Cr2Ni6Rh [Fmmm, #69]
functional: ML-DFT (r2SCAN)
unscreened plasma frequency: 3.2 eV

AgPS [Pnma, #62], chlorine dopant on a sulfur site (Cl_S), in the growth that favours it most
functional: ML-r2SCAN with HSE06 band edges
remark: further charges may be stable
defect formation energy with EF halfway between the VBM and CBM: 1.1 eV

BaCaGa2Cl10 [C2/c, #15]
functional: ML-hybrid DFT (HSE06)
predicted energy gap: 6.0 eV

amorphous SiSbSe (atomic ratio Si:Sb:Se = 43:8:49)
functional: ML-r2SCAN with HSE06's shift
remark: a learned potential made the glass; this method failed a lab check
predicted Tauc gap energy ET: 1.7 eV

Al0.7Hf0.3O1.2N0.3/Ge insulator-semiconductor interface
functional: ML-r2SCAN with hybrid band edges
remark: a learned potential made the glass; this method failed a lab check
conduction band offset (insulator minus the semiconductor): 2.4 eV

PbTe2 [Pa-3], neutral Pb vacancy, Pb-rich
functional: ML-r2SCAN+rVV10
defect formation energy: 0.5 eV

IrSi3P2 [P1, #1], native iridium interstitial (Ir_i), in the growth that favours it most
functional: ML-r2SCAN+rVV10 with HSE06 band edges
remark: further charges may be stable
defect formation energy with EF halfway between the VBM and CBM: 3.5 eV

F-43m BeS(110) on P63/mmc Li3As(0001)
functional: ML-r2SCAN+rVV10 with HSE06 band edges
valence band step from the substrate to the film: -3.0 eV

AuRe on amorphous ZrO2 with 7 O/nm² between them
functional: ML-DFT (r2SCAN)
remark: a learned potential made the glass; this method failed a lab check
effective work function: 5.5 eV

amorphous Al48Ca34Ba18 oxynitride with 50% N
functional: ML-r2SCAN+rVV10
remark: a learned potential made the glass
density (d): 3.6 g/cm^3

ScTa9V2Si16W6 [P222], (311) surface
functional: ML-RPBE
adsorption energy of atomic nitrogen at the GGA-RPBE level: -1.3 eV

Si (110)/Nb3Os interface, with interfacial B
functional: ML-r2SCAN with HSE06 band edges
remark: this method failed a lab check
n-type SBH: 0.4 eV

Zr2TaTi13C8N8 [Cm], neutral C vacancy, C-rich
functional: ML-DFT (r2SCAN)
defect formation energy: 0.5 eV

Mg3CdY4F16 [Immm], (100) surface
functional: ML-r2SCAN+U
valence band maximum below the vacuum level: 3.8 eV

BaBeO [P3m1], (10-15) surface
functional: ML-r2SCAN+rVV10
surface energy: 0.6 J m⁻²

Ni4GaSn [Pmc2_1, #26]
functional: ML-DFT (r2SCAN)
shear modulus G: 62 GPa

junction between LaY0.25Al0.75O3 and BiLu0.5Sc0.5O3 on AgNbO3(001)
functional: an ML model of a dielectric-dependent hybrid + SOC
remark: this method failed a lab check
valence band step from the second layer to the first layer: -1.0 eV

MnNiO3(121) [P2_1/m, #11], from the bulk band edges
functional: ML-r2SCAN+U
valence band maximum below the vacuum level: 6.9 eV

junction between NaNbO3 and Y0.5Bi0.5Al0.25Lu0.75O3 on SrTiO3(001)
functional: an ML model of a dielectric-dependent hybrid + SOC
remark: this method failed a lab check
conduction band step from the first layer to the second layer: 1.8 eV

Sr2InTeO6 [P2_1/c, #14]
functional: ML-r2SCAN, quasi-harmonic to first order
average linear CTE at room temperature (r2SCAN): 11 ppm/°C

Y3Ir7Si4 [P6_3/mmc, #194]
functional: ML-DFT (r2SCAN)
shear modulus G: 108 GPa

LaSbO4(001) [P2_12_12, #18]
functional: ML-r2SCAN+rVV10
valence band maximum below the vacuum level: 6.1 eV

junction between In0.5Ga0.5As0.75Sb0.25 and Al0.1875Ga0.8125As0.125Sb0.875 on InP(001)
functional: ML-HSE06 + SOC
remark: this method failed a lab check
valence band step from the second layer to the first layer: -0.3 eV

BaSn2O3 [C2/c, #15], potassium dopant on a barium site (K_Ba), in the growth that favours it most
functional: ML-r2SCAN with HSE06 band edges
remark: further charges may be stable
defect formation energy with EF halfway between the VBM and CBM: -0.1 eV